{"compound": "rhombohedral Zn3Ga2Co6Rh", "space_group": "#160", "method": "ML-r2SCAN+rVV10", "bare plasma frequency ωpl [eV]": 4.58}
{"compound": "rhombohedral YIn(LaO3)2", "space_group": "#148", "system": "(0001)-oriented surface, from the bulk band edges", "method": "ML-hybrid DFT (HSE06)", "ionization potential [eV]": 5.22}
{"compound": "monolayer HfS2 in contact with TaC(100)", "method": "ML-r2SCAN+rVV10", "unrelaxed interfacial cleavage energy [J m⁻²]": 1.04}
{"compound": "hexagonal LaPt3Be2", "space_group": "#191", "method": "ML-DFT (r2SCAN)", "shear modulus [GPa]": 87}